# Neural-network predictions (not first-principles results)

compound; space group; functional; K_0 [GPa]
Sr2Ca2Hf2SnO10; P2_1/c; ML-r²SCAN+rVV10; 154